# Estimates from a network trained on simulations for real and hypothetical materials (not simulated directly)

When LiRhSe2 (space group P-3m1) is calculated with ML-DFT (r2SCAN), the me* is 0.43 m_e.

When GeBi4PbS9 (space group #13) is calculated with ML-r²SCAN+rVV10, the me* is 0.40 m_e.

We ran ML-r²SCAN+U on Mg3FeGe2O8 (space group #26) and found that its me* is 0.40 m_e.

We ran ML-r²SCAN+U on Tl2HfO3 (space group #216) and found that its me* is 0.53 m_e.

We ran ML-r²SCAN+rVV10 on Mn3ZnAu6F26 (space group #14) and found that its me* is 3.8 m_e.

We ran ML-r²SCAN+rVV10 on SnV2Br6 (space group P-31c) and found that its me* is 1.52 m_e.

When Cs2MgTiS4 (space group Fddd) is calculated with ML-r²SCAN+rVV10, the me* is 2.60 m_e.

We ran ML-DFT (r2SCAN) on Gd2ZrSe5 (space group #63) and found that its me* is 1.21 m_e.

When C13H11S3O7 (space group #4) is calculated with ML-r²SCAN+rVV10, the me* is 10.6 m_e.

When RbY2HO3 (space group #142) is calculated with ML-r²SCAN+rVV10, the me* is 1.36 m_e.

When Tl5Hg2I4Br5 (space group #140) is calculated with ML-r²SCAN+rVV10, the me* is 0.56 m_e.

When C7H4TlNO5 (space group #14) is calculated with ML-r²SCAN+rVV10, the me* is 4.4 m_e.

When AgAuF4 (space group #71) is calculated with ML-r²SCAN+rVV10, the me* is 2.54 m_e.

When KV2AsO8 (space group #147) is calculated with ML-DFT (r2SCAN), the me* is 3.7 m_e.

We ran ML-r²SCAN+rVV10 on CsGdZnS3 (space group #63) and found that its me* is 1.63 m_e.

When Sc2(CN2)3 (space group #12) is calculated with ML-DFT (r2SCAN), the me* is 1.17 m_e.